Neither calculated nor measured, every value below is a machine-learned model's estimate of what the named method would find. Some random noise has been added.

The predicted pairwise binding energy for a defect pair in C with La occupying one C site next to Fe at an interstitial site (remark: all defects neutral), using ML-HSE06, is 5.85 eV.
This section concerns Ru substituting for W next to an adsorbed C atom in monolayer WSe2 (remark: all defects neutral), whose defect-pair binding energy in ML-HSE06 is 1.60 eV.
If ML-HSE06 is used for the Bi-on-O substitution adjacent to Sr substituting for Ce in fluorite CeO2, the resulting pairing energy (isolated neutral defects minus neutral pair, positive if bound) is about 2.1 eV.
The ML-HSE06 data give the binding energy (cost of moving the two defects far apart, all species neutral) for a pair of adjacent defects in bulk 2H-MoS2 comprising the Br_S substitutional defect and the Zn_i defect as about 0.6 eV.
ML-HSE06 | the Al-on-Mg substitution and a single B atom replacing Mg on neighbouring sites in MgO (Fm-3m) (remark: all defects neutral) | defect-pair binding energy | about 0.7 eV
